Surrogate-model predictions

{"formula": "I4/mmm TiAl3(112) on a Pm-3m Ba3SnO(110) substrate", "xc": "estimated r²SCAN+rVV10", "work of interfacial separation [J/m²]": 0.91}